Within ML-r²SCAN, the (11-20) surface of HfMgPd (P-62m) is found to have a surface energy of 1.46 J/m2.

rhombohedral Ru2Zn2B (No. 166) was studied in ML-r²SCAN, where its estimated band gap equals 0.00 eV.